We used a machine-learned model to estimate what the named method would give for every value below; these are not calculations or measurements. Some random noise has been added.

Entry for an interface between Ca₅Ge₃ and Si (100) containing a substitutional Ga atom (remark: an idealized interface): ML-estimated DFT-r2SCAN interfacial dopant segregation energy = -0.8 eV.
Question: For a substitutional Sb atom in the interfacial region of Rh/Si (100) (remark: an idealized interface), what is the dopant segregation energy (best interface site relative to the semiconductor interior, negative if the interface is preferred) in ML-estimated DFT-r2SCAN? Answer: -1.0 eV.
With exchange and correlation described by ML-estimated DFT-r2SCAN, the bulk-to-interface transfer energy (dopant energy at the best interface site minus that in the semiconductor) for a single N interstitial at the interface of Sr (fcc) on SiGe (100) (remark: an idealized interface) is about -2.9 eV.
The ML-estimated DFT-r2SCAN number for the interface segregation energy (lowest-energy interface site minus semiconductor bulk site) of substitutional B where Cu₃Se₂ meets Si (100) (remark: an idealized interface) is -0.6 eV.
